Machine-learning estimates, not calculations

When Al(001) on CaO(110) (rock salt structure) is calculated with surrogate r2SCAN+rVV10 (remark: this method failed a lab check: a work of adhesion's change between two substrates), the W_sep is 1.8 J m-2.